Estimates, from a fitted model

# ML-estimated bulk modulus [GPa]; ML-estimated point of fusion [kelvins]
As6CGe4Y2: 59, 1100
Be13Pt: 144, 1800
cubic CaCl3Rb: 25.1, 1100
Mg1.2Cr1.8O4: 191, 2600
Ca3MnBi2Te3Se4: 41.0, 1300
Sc0.7Zr0.5F3.3: 61, 1500
Ta0.6W0.4B: 327, 3200
Gd2Hg3P2S11: 42.6, 1100
Ca24Ge136: 61, 810
H2MnO5Se: 37.6, 720
GdMnO4P: 105, 1700
Fe2CuSe3.92O0.08: 64, 1000
CoGeMnOs: 229, 1600
AsBrS: 14.5, 470
Ag0.005Cu0.045ZrTe3: 40.2, 1400
GeMo2: 236, 2100